Predictions of a model fitted to DFT for materials that may not exist (not calculations).

B8C9As7 in Pmm2
functional: ML-r²SCAN
cohesive energy per atom: 5.90 eV per atom

Br2Rb in Pnna
functional: ML-r²SCAN
r2SCAN band gap without spin-orbit coupling: 2.18 eV

RbLiMgS2 in Cmme
functional: ML-r2SCAN+rVV10 shifted to the HSE06 gap
long-wavelength refractive index: 1.93

C15H10O3 in Cc
functional: ML-r²SCAN
first-moment Debye temperature: 2105 K

GeKRbTeY4 in I2_12_12_1
functional: ML-r2SCAN+rVV10
total magnetic moment per atom: 0.001 Bohr magnetons per atom

La2O4Sr in Fd-3m
functional: ML-r²SCAN
vibrational frequency with the highest IR intensity: 212 cm⁻¹

Al2Ga3Ni2Pd in P-4m2
functional: ML-r²SCAN
plasmonic quality factor −ε_1/ε_2 at 633 nm: 0.21

LaSe2Tl in R-3m
functional: ML-r2SCAN+rVV10 and r2SCAN
hole polaron effective mass: 0.40 mₑ

AgIn5Te8 in P-1
functional: ML-r2SCAN + spin-orbit coupling
r²SCAN energy gap with spin-orbit interaction: 0.48 eV

Nb2NiO6 in Pbcn
functional: ML-r2SCAN+U+rVV10
predicted minimum direct band gap: 3.36 eV

AgCa2Sn4Zn3 in P-4m2
functional: ML-r²SCAN
remark: probably metallic, and in good metals electrons carry most of the heat
minimum lattice thermal conductivity κ_min: 0.482 W/(m K)

K3Sr3SnHg2Sb3 in F-43m
functional: ML-r2SCAN+rVV10
ω_LO,max at Γ: 150 cm⁻¹

Cs2I6O18Zr in R-3, T/K = 300
functional: ML-r²SCAN
median heat-carrier lifetime: 6.8 ps

In2MoO10Te2 in P2_1/c, F incorporated on the O sublattice
functional: ML-HSE06
remark: further charges may be stable
(-1/0) level's depth below the conduction band minimum: 0.30 eV

B2Fe6In in Aea2
functional: ML-r²SCAN
cohesive energy per atom: 4.79 eV per atom

SrCaMgAg in F-43m
functional: ML-r²SCAN
real permittivity ε′ at 633 nm: -2.5

RbCoF3 in C2/m, at 300 K
functional: ML-r2SCAN+U
lattice heat diffusivity: 0.85 mm²/s

Lu4O35STa12 in Cm
functional: ML-r²SCAN
second-order elastic constant C33: 315 GPa

Au3RhSi4Sr2 in P-4m2
functional: ML-r²SCAN
universal elastic anisotropy (A_U): 0.48

Ga2InTi9 in P4/mmm
functional: ML-r²SCAN
imaginary part of the dielectric constant due to interband transitions at 0.5 eV: 72

Cs3H4In4KN4 in Pm
functional: ML-r2SCAN shifted to the HSE06 gap
double refraction at long wavelengths: 0.124

Y2ZrNbPd7Pt4 in P-1
functional: ML-r²SCAN
second-order elastic constant C13: 128 GPa

B4TiW3 in Pmm2
functional: ML-r²SCAN
second-order elastic constant C11: 604 GPa

CoF6Zn in R-3
functional: ML-r2SCAN+U
second-order elastic constant C12: 10 GPa

Ag3S3Y in R-3, T/K = 300
functional: ML-r2SCAN+rVV10
phonon frequency at which cumulative κ_lat reaches 90% of the total: 185 cm⁻¹

Au4Ir5Sn in Pna2_1
functional: ML-r²SCAN
mean imaginary part of the interband dielectric function from 800 to 2500 nm: 60.3

AlBa3Sb3 in Pnma
functional: ML-r2SCAN shifted to the HSE06 gap
long-wavelength refractive index: 3.15

MgMoPd2 in P-62m
functional: ML-r²SCAN
cohesive energy per atom: 4.14 eV per atom

C2Sc6Se3Si in C2/m
functional: ML-r²SCAN
second-order elastic constant C44: 76.9 GPa

H12N11O5 in P1
functional: ML-r2SCAN + spin-orbit coupling
r²SCAN energy gap with spin-orbit interaction: 1.87 eV

Im-3m Li(110) on Pm-3m ZrRu(100), fit 2
functional: ML-r2SCAN+rVV10
work function of Li minus that of ZrRu: -0.86 eV

Ba3Re2O7 in I4/mmm
functional: ML-r2SCAN shifted to the HSE06 gap
long-wavelength refractive index: 2.43